ML estimates for known or invented materials (not calculations):

When the (101) surface of BaEr14ZrSi7Se7O31 (P21) (from the bulk band edges) is calculated with ML-r²SCAN (remark: 4f levels left out), the ionization energy is 5.55 eV.

We ran ML-HSE06 on the (111) surface of BaMnSF (Cmme) (from the bulk band edges) and found that its ionization energy is 3.95 eV.

We ran ML-HSE06 on the (130) surface of HgCd2ZnO4 (P1) (from the bulk band edges) and found that its ionization energy is 6.31 eV.

We ran ML-r2SCAN+rVV10 on the (11-20) surface of Cs4ZnCl6 (R-3c) (from the bulk band edges) and found that its ionization energy is 5.83 eV.

When the (100) surface of CoTaO4 (I41md) (from the bulk band edges) is calculated with ML-r2SCAN+U, the ionization energy is 7.63 eV.

We ran ML-HSE06 on the (010) surface of SrLiVO4 (Cmcm) (from the bulk band edges) and found that its ionization energy is 8.19 eV.

When the (10-1) surface of La3FeI3O16 (P-1) (from the bulk band edges) is calculated with ML-HSE06, the ionization energy is 5.97 eV.

We ran ML-r²SCAN on the (001) surface of Tm(SeO3)Br (Pnma) (from the bulk band edges) (remark: 4f levels left out) and found that its ionization energy is 7.59 eV.